Learned estimates of DFT results for known or invented materials (not simulated directly):

[ML-r²SCAN] Ba-Al-Zn-Ag compound Ba4Al3Zn5Ag3 in P-421c: plasmonic FOM (−Re ε/Im ε) at 633 nm = 0.42
[ML-r²SCAN] Tm-Pt-Zn compound TmPt2Zn5 in Immm: plasmonic FOM (−Re ε/Im ε) at 633 nm = 0.87
[ML-r²SCAN] Ca-Rh-Pt compound Ca2RhPt in P4/mmm: plasmonic FOM (−Re ε/Im ε) at 633 nm = 1.12
[ML-r²SCAN] In3RhO in Cmcm: plasmonic FOM (−Re ε/Im ε) at 633 nm = 0.04
[ML-r²SCAN] Nb4In3Zr in P4/mmm: plasmonic FOM (−Re ε/Im ε) at 633 nm = 0.03
[ML-r²SCAN] Hf3ScNbIn3Pd4 in I-4m2: plasmonic FOM (−Re ε/Im ε) at 633 nm = 0.02
[ML-r²SCAN] Cu2GaTe in Pmmn: plasmonic FOM (−Re ε/Im ε) at 633 nm = 0.27
[ML-r²SCAN] Ca-La-Pt compound Ca2La3Pt2 in C2/m: plasmonic FOM (−Re ε/Im ε) at 633 nm = 0.55
[ML-r²SCAN] Y-Mg compound YMg2 in Cmmm: plasmonic FOM (−Re ε/Im ε) at 633 nm = 0.34
[ML-r²SCAN] Ti3GaO (titanium gallium oxide) in P3m1: plasmonic FOM (−Re ε/Im ε) at 633 nm = 0.01
[ML-r²SCAN] Be4Ga9Fe2Si3Ni6 in P-62m: plasmonic FOM (−Re ε/Im ε) at 633 nm = 0.04
[ML-r²SCAN] Y3Zn2In2 in C2/m: plasmonic FOM (−Re ε/Im ε) at 633 nm = 0.12
[ML-r²SCAN] La2Ru3CuIn4 in P-4m2: plasmonic FOM (−Re ε/Im ε) at 633 nm = 0.23
[ML-r²SCAN] La-Mg-Cu-Ag compound LaMgCu2Ag2 in P-3m1: plasmonic FOM (−Re ε/Im ε) at 633 nm = 0.88
[ML-r²SCAN] In-Ga-Sn compound In4GaSn5 in Cmmm: plasmonic FOM (−Re ε/Im ε) at 633 nm = 1.67
[ML-r2SCAN+rVV10] Sc5TaGeS8 in R3: plasmonic FOM (−Re ε/Im ε) at 633 nm = 0.00